Surrogate-model predictions for known or invented materials.

| Crystal | Space group | Theory | Debye temperature from the first moment of the phonon density of states [K] |
|---|---|---|---|
| CeOI | P4/nmm, #129 | ML-r²SCAN+U | 357 |